Estimated by a model fitted to DFT

According to ML-predicted HSE06, the Lu_Hf-Re_Hf pair in monoclinic HfO2 in P21/c (remark: shallow levels aren't counted) has a thermodynamic +1/0 level above the valence band of 2.79 eV.